## amorphous Ga0.7Al0.3O0.91N0.39 on Si
ML-r2SCAN with hybrid band edges results
remark: a learned potential made the glass; this method failed a lab check
conduction band discontinuity (Ga0.7Al0.3O0.91N0.39 relative to Si): -0.21 eV

## a-CaZrO3 on 3C-SiC
ML-r2SCAN with hybrid band edges results
remark: a learned potential made the glass; this method failed a lab check
conduction band discontinuity (CaZrO3 relative to 3C-SiC): 2.66 eV

## a-ErTaO4 on 4H-SiC
ML-r2SCAN with hybrid band edges results
remark: a learned potential made the glass; this method failed a lab check; 4f levels left out
conduction band discontinuity (ErTaO4 relative to 4H-SiC): 0.31 eV

## a-Hf0.6Sr0.4O1.6 on 4H-SiC
ML-r2SCAN with hybrid band edges results
remark: a learned potential made the glass; this method failed a lab check
conduction band discontinuity (Hf0.6Sr0.4O1.6 relative to 4H-SiC): 0.41 eV